{"compound": "niobium selenide (NbSe₅)", "space_group": "Cmcm, no. 63", "method": "ML-r2SCAN+rVV10", "shear modulus [GPa]": 13}
{"compound": "PtBiS", "space_group": "P213", "method": "ML-r2SCANh", "estimated band gap [eV]": 0.0}
{"compound": "amorphous germanium strontium oxide (Sr/(Ge+Sr) = 0.3)", "method": "ML-r2SCAN+rVV10", "remark": "a learned potential made the glass", "formation energy [eV/atom]": -2.2}
{"compound": "Lu2O3", "space_group": "C2/m", "system": "(20-1) surface, from the bulk band edges", "method": "ML-hybrid DFT (HSE06)", "ionization energy [eV]": 7.4}
{"compound": "CrRh₇Bi₁₆ intermetallic", "space_group": "P1, no. 1", "method": "ML-r2SCAN+rVV10", "estimated band gap [eV]": 0.0}
{"compound": "La4Al2O9", "space_group": "P21/c", "system": "Co on O's site, in the growth that favours it most", "method": "ML-r2SCAN with HSE06 band edges", "remark": "further charges may be stable", "formation energy with Fermi level in mid gap [eV]": 1.9}
{"compound": "C₁₂H₁₈Cu₃N₄O₁₈", "space_group": "P-1, no. 2", "method": "ML-r2SCAN+U+rVV10", "electron effective mass [electron masses]": 21}
{"compound": "copper rhodium germanide (CuRh₃Ge₆)", "space_group": "P-3m1, no. 164", "system": "(10-10) facet", "method": "ML-DFT (r2SCAN)", "work function [eV]": 4.6}
{"compound": "nickel arsenide (Ni₃As)", "space_group": "Pmmn, no. 59", "method": "ML-r2SCAN, quasi-harmonic to first order", "mean linear thermal expansion at 300 K by r2SCAN [10⁻⁶/K]": 14}
{"compound": "WCrPd2", "space_group": "Pmm2", "method": "ML-DFT (r2SCAN)", "shear modulus [GPa]": 92}
{"compound": "CaMg₂Sb₂ (0001) with a TbNiSb (110) overlayer", "method": "ML-r2SCAN+rVV10 with HSE06 band edges", "remark": "4f levels left out", "valence offset (film less substrate) [eV]": 0.4}
{"compound": "GaAsSb (Sb fraction 0.5625)/In₀.₈₇₅Ga₀.₁₂₅As₀.₆₂₅P₀.₃₇₅ (substrate: In₀.₈₇₅Al₀.₁₂₅As(001))", "method": "ML-HSE06 with spin–orbit coupling", "remark": "this method failed a lab check", "electron barrier from the first layer into the second [eV]": -0.3}
{"compound": "indium chromium oxide (In₃CrO₆)", "space_group": "Ia-3, no. 206", "system": "As_{Cr}", "method": "ML-hybrid DFT (HSE06)", "remark": "further charges may be stable", "transition level above valence band (0/-1) [eV]": 3.3}
{"compound": "amorphous tin zirconium magnesium zinc oxide (Zr/(Sn+Zr+Mg+Zn) = 0.29, Mg/(Sn+Zr+Mg+Zn) = 0.26, Zn/(Sn+Zr+Mg+Zn) = 0.14)", "method": "ML-DFT (r2SCAN)", "remark": "a learned potential made the glass", "static dielectric constant": 16}
{"compound": "Ga₂SSi (110)", "space_group": "I-42d, no. 122", "system": "from the bulk band edges", "method": "ML-hybrid DFT (HSE06)", "ionization energy [eV]": 5.6}
{"compound": "Ti₂Be₃Zn intermetallic", "space_group": "P6₃/mmc, no. 194", "system": "(10-11) facet", "method": "ML-DFT (r2SCAN)", "surface energy [J/m²]": 2.3}
{"compound": "calcium tantalum zinc oxide (Ca₄Ta₉Zn₂O₂₀)", "space_group": "Cm, no. 8", "method": "ML-DFT (r2SCAN)", "formation energy [eV per atom]": -2.7}
{"compound": "amorphous Fe-B-Se-Tc (13 at.% B, 10 at.% Se and 7 at.% Tc, balance Fe)", "method": "ML-DFT (r2SCAN)", "remark": "a learned potential made the glass", "density [g/cm³]": 7.4}
{"compound": "lanthanum tin hydride (LaSnH)", "space_group": "Cmcm, no. 63", "system": "(001) facet", "method": "ML-DFT (r2SCAN)", "work function [eV]": 3.3}
{"compound": "potassium rhodium oxide (K₄RhO₄)", "space_group": "C2/m, no. 12", "method": "ML-DFT (r2SCAN)", "remark": "without LO-TO splitting", "highest zone-center phonon [cm⁻¹]": 679}
{"compound": "VW₂₃Rh₄₈ intermetallic", "space_group": "Pm, no. 6", "method": "ML-DFT (r2SCAN)", "bulk modulus [GPa]": 312}
{"compound": "C₈H₂₂MnSi₂", "space_group": "P-1, no. 2", "method": "ML-r2SCAN+rVV10", "formation energy [eV per atom]": -0.2}
{"compound": "potassium zinc antimonide (KZn₄Sb₃)", "space_group": "P4/mmm, no. 123", "method": "ML-r2SCAN+rVV10", "formation energy [eV per atom]": -0.2}
{"compound": "R-3m NaHoS2(10-14) on R-3 NiTiO3(10-14), fit 2", "method": "ML-r2SCAN+rVV10 with HSE06 band edges", "remark": "4f levels left out", "valence offset (film less substrate) [eV]": 1.4}
{"compound": "CuRh₃Si₄Ti₄", "space_group": "P3m1, no. 156", "system": "neutral V_{Ti}, Ti-rich", "method": "ML-DFT (r2SCAN)", "formation energy [eV]": 2.5}
{"compound": "amorphous Se-Sb-Ge (25 at.% Sb and 22 at.% Ge, balance Se)", "method": "ML-r2SCAN+rVV10", "remark": "a learned potential made the glass", "Young's modulus [GPa]": 22}
{"compound": "Al3Hf on amorphous Al2O3 with 4.5 O/nm² between them", "method": "ML-DFT (r2SCAN)", "remark": "a learned potential made the glass; this method failed a lab check", "effective work function [eV]": 3.6}
{"compound": "AgAl₃MoO₁₅Sb₄", "space_group": "P-1, no. 2", "method": "ML-DFT (r2SCAN)", "electron effective mass [electron masses]": 5}
{"compound": "AlSb (110) covered by BeCu", "method": "ML-DFT (r2SCAN)", "interface energy [J/m²]": 1.2}
{"compound": "Ba₃CaNaSiTe₄", "space_group": "I-4, no. 82", "system": "neutral V_{Te}, Te-rich", "method": "ML-DFT (r2SCAN)", "formation energy [eV]": 4.2}
{"compound": "Cmce Ga(001) on Fd-3m YPt2(110)", "method": "ML-r2SCAN+rVV10", "remark": "this method failed a lab check", "work of separation [J/m²]": 2.9}
{"compound": "Br₄SbSc₄Se (110)", "space_group": "P-4m2, no. 115", "method": "ML-DFT (r2SCAN)", "work function [eV]": 3.6}